Formula	Symmetry	Case	Functional	Median phonon MFP for thermal transport [nm]
Ba3Fe2W2O12	C2/c	T = 300 K	ML-r2SCAN+U	26
CeO2	C2/c	at 300 K	ML-r²SCAN	19
Nd3AgSrS7	P63	at 300 K	ML-r²SCAN	19
AsSi3	Cm	T = 300 K	ML-r2SCAN+rVV10	299